README: all listed values are machine-learned estimates of what the stated method would give and should not be cited as calculations or measurements. Some random noise has been added.

The ML-predicted r2SCAN+rVV10 data give the relaxed work of adhesion for TiAl(101) on CaF2(111) (fluorite structure) with Mn at an areal density of 11.8 nm^-2 between them (remark: this method failed a lab check: a work of adhesion's change between two substrates) as 0.6 J/m2.
Within ML-predicted r2SCAN, the segregation energy (energy change on moving the dopant from inside the semiconductor to its most stable interface site) for substitutional Mg on the Si site at an interface site in the PdAs2/Si(001) stack (remark: an idealized interface) comes to -2.8 eV.
The ML-predicted r2SCAN+rVV10 functional places the relaxed work of separation (cost per unit area of detaching the film, with the impurity on the more favourable face) for B-ended CuAl2-type Mo2B(001) covered first with an amount of P equivalent to 0.56 ML and then with W(110) (remark: this method has passed no lab check, and failed one on pairs that react) at 2.2 J/m2.
The predicted segregation energy per atom (most stable interface position minus a position inside the semiconductor) for P on a host lattice site at the buried interface of Gd3Si5 (AlB2 type with ordered vacancies)-covered SiGe(001) (remark: an idealized interface), using ML-predicted r2SCAN, is -1.98 eV.
Based on ML-predicted r2SCAN, the segregation energy (negative when the best interface site is more stable than a site inside the semiconductor) for a single W interstitial at the junction of Re and SiGe(001) (remark: an idealized interface) is estimated at -2.8 eV.
In this work, the neutral-pair binding energy (positive when the pair is more stable than its separate neutral parts) for the Cr-on-Ge substitution in the first coordination shell of substitutional Re on the Si site in SiGe, ordered as zinc blende (the real alloy is random) at the ML-predicted HSE06 level is 1.8 eV.
If you need the segregation energy (best interface site versus semiconductor bulk, negative values favour pile-up) for the Cu interstitial at the interface of amorphous SiO2 on Si(001) (remark: an idealized interface; a learned potential made the glass), ML-predicted r2SCAN gives 0.0 eV.
For the incremental binding energy (separate cluster and interstitial minus the combined complex, all neutral) of an interstitial Pt atom held at the Sn4V cluster in Ge (Fd-3m), ML-predicted HSE06 yields about 2.4 eV.
The ML-predicted r2SCAN value of the dopant segregation energy for the Li/Si(001) heterointerface hosting the Se-on-Si substitution (remark: an idealized interface) is -4.93 eV.
The predicted defect-defect binding energy for a complex of an interstitial Pt atom and one Ru atom in an interstitial position at nearest-neighbour separation in GaSb (F-43m) (remark: all defects neutral), using ML-predicted HSE06, is 0.8 eV.
With the ML-predicted HSE06 functional, the neutral-state binding energy for a defect pair in bulk 2H-WSe2 with Ga substituting for W next to substitutional S on the Se site works out to 0.4 eV.
At the ML-predicted r2SCAN+rVV10 level, the interfacial work of separation for CoAl(110) on B-ended aluminium diboride-type ScB2(0001) with S at 14.1 atoms per nm² between them (remark: this method has passed no lab check, and failed one on pairs that react) is about 2.62 J/m².
In the ML-predicted HSE06 description of the Hf_i defect bound to the dopant-decorated vacancy C2V in germanium, the capture energy (drop in energy on adding one neutral interstitial to the neutral cluster) is 6.1 eV.
The predicted binding energy for the first-neighbour pair formed by a single vanadium atom replacing Ge and substitutional H on the Ge site in Ge (Fd-3m) (remark: all defects neutral), using ML-predicted HSE06, is 1.9 eV.
The predicted pair binding energy for a vacancy left by a missing Al atom in the first coordination shell of As substituting for O in LaAlO3 (remark: all defects neutral), using ML-predicted HSE06, is 5.31 eV.
[ML-predicted HSE06] The pair stabilization energy (energy saved by combining two neutral defects into a neutral complex) for vanadium on the Ge sublattice immediately neighbouring Hf occupying one Si site in SiGe, ordered as zinc blende (the real alloy is random) is 1.6 eV.
